Estimates from a network trained on simulations for possibly hypothetical materials (not simulated directly)

Within ML-r2SCAN+rVV10, the 1L MoSi2N4/iridium(110) interface is found to have an unrelaxed work of adhesion of 0.8 J/m^2.